Properties predicted by machine learning (not calculations)

formula; theory; remark; interfacial cleavage energy [J/m^2]
RuB2(210) (ruthenium diboride structure)/La(111) interface; ML-r²SCAN+rVV10; this method failed a lab check; 3.46
B2O3(01−11) (trigonal boria structure)/Pd(111) interface; ML-r²SCAN+rVV10; this method failed a lab check; 0.49
Pt(001) on YB2(10−11) (aluminium diboride structure); ML-r²SCAN+rVV10; this method failed a lab check; 4.55
Sn(100) on HfN(001) (rock salt structure); ML-r²SCAN+rVV10; this method failed a lab check; 1.79